Estimated by a model fitted to DFT

β-Ga<sub>2</sub>O<sub>3</sub>, O-Be pair (O<sub>i</sub>–Be<sub>Ga</sub>) / surrogate HSE (remark: shallow levels aren't counted) / E(2+/+) - E<sub>VBM</sub>: 0.53 eV
monoclinic ZrO<sub>2</sub>, Re-Na pair (Re<sub>Zr</sub>–Na<sub>Zr</sub>) / ML-predicted HSE (remark: shallow levels aren't counted) / E(3+/2+) - E<sub>VBM</sub>: 0.02 eV
GaN, Cl-C pair (Cl<sub>N</sub>–C<sub>Ga</sub>) / estimated HSE / E<sub>b</sub> (positive means attraction) for C<sub>Ga</sub><sup>+</sup> + Cl<sub>N</sub><sup>0</sup> + e⁻ -> (C<sub>Ga</sub>-Cl<sub>N</sub>)<sup>0</sup>: 2.25 eV
HfO2 in Pca21, Al migration by the interstitial mechanism, polar orthorhombic, charge -1 / surrogate r²SCAN / migration barrier: 1.6 eV
wurtzite AlN in P63mc, C on N's site next to interstitial O / ML-predicted HSE / E<sub>b</sub> (positive means attraction) for C<sub>N</sub><sup>0</sup> + O<sub>i</sub><sup>0</sup> -> (C<sub>N</sub>-O<sub>i</sub>)<sup>0</sup>: 1.32 eV
quartz (SiO<sub>2</sub>) in No. 154, Li-Lu pair (Li<sub>i</sub>–Lu<sub>Si</sub>) / ML-estimated HSE / E<sub>b</sub> (positive means attraction) for neutral pair from neutral constituents: 7.02 eV
HfZrO<sub>4</sub> in No. 7, Cu-Si pair (Cu<sub>i</sub>–Si<sub>Hf</sub>), chemically ordered alloy / ML-HSE (remark: shallow levels aren't counted) / E<sub>CBM</sub> - E(2+/+): 3.08 eV
alpha-Al<sub>2</sub>O<sub>3</sub>, F-Zr pair (F<sub>i</sub>–Zr<sub>Al</sub>) / estimated HSE / E<sub>b</sub> (positive means attraction) for neutral pair from neutral constituents: 5.47 eV
c-In<sub>2</sub>O<sub>3</sub>, Si-Lu pair (Si<sub>In</sub>–Lu<sub>In</sub>) / ML-predicted HSE / E<sub>b</sub> (positive means attraction) for Lu<sub>In</sub><sup>0</sup> + Si<sub>In</sub><sup>+</sup> -> (Lu<sub>In</sub>-Si<sub>In</sub>)<sup>+</sup>: 0.16 eV
LaAlO3 in R-3c, In migration by the interstitial mechanism, rhombohedral, charge +1 / ML-HSE / migration barrier: 1.04 eV
3C-SiC in No. 216, O-Lu pair (O<sub>C</sub>–Lu<sub>Si</sub>) / ML-HSE (remark: shallow levels aren't counted) / E(+/0) - E<sub>VBM</sub>: 2.18 eV
Si, Na-Fe pair (Na<sub>i</sub>–Fe<sub>i</sub>) / estimated HSE / E<sub>b</sub> (positive means attraction) for Fe<sub>i</sub><sup>+</sup> + Na<sub>i</sub><sup>+</sup> -> (Fe<sub>i</sub>-Na<sub>i</sub>)<sup>2+</sup>: -0.25 eV
rutile GeO2 in P42/mnm, Lu on Ge's site next to interstitial Ge / surrogate HSE / E<sub>b</sub> (positive means attraction) for neutral pair from neutral constituents: 4.32 eV
antiferrodistortive SrTiO<sub>3</sub>, Zr-Fe pair (Zr<sub>Sr</sub>–Fe<sub>Ti</sub>) / estimated HSE / E<sub>b</sub> (positive means attraction) for Fe<sub>Ti</sub><sup>+</sup> + Zr<sub>Sr</sub><sup>2+</sup> + h⁺ -> (Fe<sub>Ti</sub>-Zr<sub>Sr</sub>)<sup>4+</sup>: 0.01 eV
β-Si<sub>3</sub>N<sub>4</sub> in No. 176, Sn-Ge pair (Sn<sub>Si</sub>–Ge<sub>Si</sub>) / ML-predicted HSE / E<sub>b</sub> (positive means attraction) for Ge<sub>Si</sub><sup>0</sup> + Sn<sub>Si</sub><sup>0</sup> -> (Ge<sub>Si</sub>-Sn<sub>Si</sub>)<sup>0</sup>: -0.09 eV
MgO, H-As pair (H<sub>i</sub>–As<sub>O</sub>) / ML-predicted HSE / E<sub>b</sub> (positive means attraction) for As<sub>O</sub><sup>2+</sup> + H<sub>i</sub><sup>+</sup> -> (As<sub>O</sub>-H<sub>i</sub>)<sup>3+</sup>: -0.3 eV
zinc-blende SiGe in No. 216, Cu-Bi pair (Cu<sub>Ge</sub>–Bi<sub>Si</sub>), chemically ordered alloy / ML-estimated HSE / E<sub>b</sub> (positive means attraction) for neutral pair from neutral constituents: 1.85 eV
hexagonal La<sub>2</sub>O<sub>3</sub> in No. 164, H-P pair (H<sub>i</sub>–P<sub>O</sub>) / ML-estimated HSE / E<sub>b</sub> (positive means attraction) for Fermi level in the middle of the gap: 1.15 eV
tetragonal SnO, In hopping between interstitial positions, 1+ charge state / ML-HSE / migration barrier: 0.72 eV
ZnO, vacancy-Hf pair (v<sub>O</sub>–Hf<sub>Zn</sub>) / ML-HSE / E<sub>b</sub> (positive means attraction) for Hf<sub>Zn</sub><sup>2+</sup> + v<sub>O</sub><sup>2+</sup> -> (Hf<sub>Zn</sub>-v<sub>O</sub>)<sup>4+</sup>: -1.88 eV